Rough figures, taken from calculations and perturbed at random.

Approximate HSE06 hybrid DFT predicts the migration barrier along [0 0 1] for N migration by the interstitial mechanism in SnO2 (P42/mnm, rutile, charge +3) to be 0.58 eV.
The table lists the approximate r2SCAN meta-GGA migration barrier along [0 1 0] for migration of the Sb interstitial in θ-aluminum oxide (C2/m, #12, q = -1) as about 0.5 eV.
According to approximate HSE06 hybrid DFT, the migration barrier along [0 0 1] for vacancy-assisted diffusion of substitutional Sn on Ti sites in rutile titania (P42/mnm, #136, q = -4) equals about 2.69 eV.
Note that the approximate HSE06 hybrid DFT barrier to long-range migration in three dimensions for migration of the As interstitial in corundum aluminum oxide (R-3c, #167, q = -1) is about 1.22 eV.
For the E_mig within the (0 0 1) plane of migration of the Ca interstitial in bulk 2H-tungsten diselenide (P63/mmc, #194, q = +2) (remark: r2SCAN's barrier changed by -0.26 eV from the smaller supercell to the larger, so it may not be converged in the cell's size), approximate HSE06 hybrid DFT yields 1.29 eV.
Question: For migration of the In interstitial in wurtzite gallium(III) nitride (P63mc, #186, q = +1) (remark: In r2SCAN a form with the displaced host atom further from the guest, or the host further rearranged, lies up to 0.2 eV below the lowest compact form), what is the E_mig within the (0 0 1) plane in approximate HSE06 hybrid DFT? Answer: 1.5 eV.
Checked the approximate r2SCAN meta-GGA migration barrier along [1 0 0] for vacancy-assisted diffusion of substitutional Si on Ti sites in anatase titania (I41/amd, #141, q = -4) and got 1.8 eV.
We report the approximate HSE06 hybrid DFT barrier to long-range migration in three dimensions for vacancy-assisted diffusion of substitutional Mg on Cd sites in zinc-blende cadmium telluride (F-43m, #216, q = -2) as about 0.43 eV.
In approximate HSE06 hybrid DFT, the E_mig within the (0 0 1) plane associated with Si migration by the interstitial mechanism in YOF (R-3m, rhombohedral, charge 0) (remark: In r2SCAN a form with the displaced host atom further from the guest, or the host further rearranged, lies up to 0.4 eV below the lowest compact form; In r2SCAN the search met a form with two or more host atoms on other elements' sites, 1.7 eV under the path's top) is about 1.2 eV.
Using approximate HSE06 hybrid DFT, we find that the barrier to long-range migration in three dimensions for vacancy-assisted diffusion of substitutional Be on Ga sites in zinc-blende gallium antimonide (F-43m, #216, q = -4) (remark: The guest and the vacancy have formal charges of one sign, so they may repel, and be kept together only by the definition) is 1.90 eV.
Next is migration of the Pd interstitial in wurtzite beryllia (P63mc, #186, q = 0), where approximate r2SCAN meta-GGA puts the E_mig within the (0 0 1) plane at about 1.46 eV.
Based on approximate HSE06 hybrid DFT, the migration barrier along [0 1 0] for Li migration by the interstitial mechanism in YF3 (Pnma, orthorhombic, charge +1) is estimated at about 1.0 eV.
Checked the approximate r2SCAN meta-GGA barrier to long-range migration in three dimensions for vacancy-assisted diffusion of substitutional Nb on Ru sites in hcp ruthenium metal (P63/mmc, #194) and got about 2.44 eV.
Approximate HSE06 hybrid DFT | vacancy-assisted diffusion of substitutional Sr on Ge sites in rutile germania (P42/mnm, #136, q = -6) (remark: The guest and the vacancy have formal charges of one sign, so they may repel, and be kept together only by the definition) | migration barrier along [1 1 0] | about 3.0 eV
